Estimates, from a fitted model

For each compound: ML-estimated linear thermal expansion coefficient [10⁻⁶ K⁻¹]; ML-estimated total thermal conductivity [W m⁻¹ K⁻¹]; ML-estimated melting point [K]
RbCr(SiO₃)₂: 9, 3.5, 1800
Rb₀.₉₂K₀.₀₈SrBr₃ (Pnma): 36, 0.70, 930
Ge₃Pt: 12, 12, 950
Fe₀.₆Mn₁.₄N₀.₉₁₄ (Pbcn): 14, 11, 1500
SrZnAuN: 16, 2.1, 1200
RbAg₄Se₃: 31, 0.30, 1000
Ni₀.₉₅Pt₀.₀₅Sb₃ (Pnma): 12, 17, 970
TaAg2O7: 14, 3.7, 990
LaMg₄: 17, 17, 980
MnRuPt: 9, 36, 1900
CeBr₄O₁₂: 29, 1.6, 560
Hg₂SiCN₄: 10, 3.1, 1000
Y₈Co₅C₁₁.₄Ge₀.₆: 9, 5.7, 1900
HLiCrO₄: 24, 2.5, 700
Y₂TeS₂: 9, 2.7, 1900
Fe₀.₇₁Ti₁.₂₉O₃: 7.3, 3.3, 1800
SrAsSe₃: 18, 0.78, 970
Zr₃InCN: 7.9, 16, 2300
IrF₄: 18, 3.3, 590
Mo0.99W0.01: 5.1, 160, 2900
Pt0.9Rh0.1: 9, 52, 1900
CsFeGeO₄: 11, 2.6, 1400
La0.2Ca0.8MnO3: 11, 3.1, 1900
GeTi₂O₅: 8.0, 2.5, 1500